Learned estimates of DFT results for materials that may not exist (not calculations):

We ran ML-HSE06 + SOC on the GaAsSb (Sb fraction 0.375)/InGaP (In fraction 0.8125) heterojunction on a (001) GaAs substrate and found that its predicted bandgap of In$_{0.8125}$Ga$_{0.1875}$P is 1.57 eV.
We ran ML-HSE06 + SOC on the InAs/In$_{0.8125}$Al$_{0.125}$Ga$_{0.0625}$As heterojunction on a (001) InP substrate and found that its predicted bandgap of In$_{0.8125}$Al$_{0.125}$Ga$_{0.0625}$As is 0.626 eV.
When AlAs0.5Sb0.5/Zn0.25Cd0.75S0.4375Te0.5625 on GaSb(001) is calculated with ML-HSE06 + SOC, the predicted bandgap of Zn$_{0.25}$Cd$_{0.75}$S$_{0.4375}$Te$_{0.5625}$ is 1.33 eV.
We ran ML-HSE06 + SOC on the In$_{0.5}$Ga$_{0.5}$As$_{0.25}$P$_{0.75}$/SiSn (Sn fraction 0.03125) heterojunction on a (001) Si substrate and found that its predicted bandgap of Si$_{0.96875}$Sn$_{0.03125}$ is 1.03 eV.
We ran ML-HSE06 + SOC on the In$_{0.3125}$Ga$_{0.6875}$As$_{0.1875}$Sb$_{0.8125}$/InAs$_{0.1875}$P$_{0.75}$Sb$_{0.0625}$ heterojunction on a (110) InP substrate and found that its predicted bandgap of InAs$_{0.1875}$P$_{0.75}$Sb$_{0.0625}$ is 0.94 eV.
When In0.1875Ga0.8125As/Al0.3125Ga0.6875As on GaAs(110) is calculated with ML-HSE06 + SOC, the predicted bandgap of Al$_{0.3125}$Ga$_{0.6875}$As is 1.72 eV.
We ran ML-HSE06 + SOC on Cd0.25Mg0.75S/In0.1875Al0.8125As0.5625Sb0.4375 on GaAs(001) and found that its predicted bandgap of In$_{0.1875}$Al$_{0.8125}$As$_{0.5625}$Sb$_{0.4375}$ is 1.12 eV.
We ran ML-HSE06 + SOC on the InP/In$_{0.1875}$Al$_{0.8125}$As$_{0.625}$Sb$_{0.375}$ heterojunction on a (110) ZnSe$_{0.3125}$Te$_{0.6875}$ substrate and found that its predicted bandgap of In$_{0.1875}$Al$_{0.8125}$As$_{0.625}$Sb$_{0.375}$ is 1.57 eV.
We ran ML-HSE06 + SOC on the In$_{0.6875}$Al$_{0.0625}$Ga$_{0.25}$P$_{0.625}$Sb$_{0.375}$/ZnSeTe (Te fraction 0.375) heterojunction on a (110) GaSb substrate and found that its predicted bandgap of ZnSe$_{0.625}$Te$_{0.375}$ is 1.15 eV.
We ran ML-HSE06 + SOC on the Si$_{0.6875}$Ge$_{0.25}$Sn$_{0.0625}$/GaAsSb (Sb fraction 0.625) heterojunction on a (001) GaAs substrate and found that its predicted bandgap of GaAs$_{0.375}$Sb$_{0.625}$ is 0.69 eV.
When the SiGe (Ge fraction 0.21875)/SiGe (Ge fraction 0.875) heterojunction on a (001) Si substrate is calculated with ML-HSE06 + SOC, the predicted bandgap of Si$_{0.125}$Ge$_{0.875}$ is 0.526 eV.
When the In$_{0.1875}$Ga$_{0.8125}$As$_{0.5625}$P$_{0.4375}$/InAlAs (In fraction 0.5) heterojunction on a (001) GaAs substrate is calculated with ML-HSE06 + SOC, the predicted bandgap of In$_{0.5}$Al$_{0.5}$As is 1.52 eV.
When Si0.25Ge0.75/Zn0.6875Mg0.3125S0.625Te0.375 on GaAs(001) is calculated with ML-HSE06 + SOC, the predicted bandgap of Zn$_{0.6875}$Mg$_{0.3125}$S$_{0.625}$Te$_{0.375}$ is 2.10 eV.
When the InGaAs (In fraction 0.1875)/In$_{0.1875}$Al$_{0.0625}$Ga$_{0.75}$As heterojunction on a (001) InP substrate is calculated with ML-HSE06 + SOC, the predicted bandgap of In$_{0.1875}$Al$_{0.0625}$Ga$_{0.75}$As is 0.72 eV.
When the InGaAs (In fraction 0.375)/ZnS heterojunction on a (001) In$_{0.125}$Al$_{0.875}$As substrate is calculated with ML-HSE06 + SOC, the predicted bandgap of ZnS is 2.44 eV.
We ran ML-HSE06 + SOC on the In$_{0.625}$Al$_{0.375}$As$_{0.6875}$Sb$_{0.3125}$/InPSb (Sb fraction 0.1875) heterojunction on a (001) InP substrate and found that its predicted bandgap of InP$_{0.8125}$Sb$_{0.1875}$ is 0.82 eV.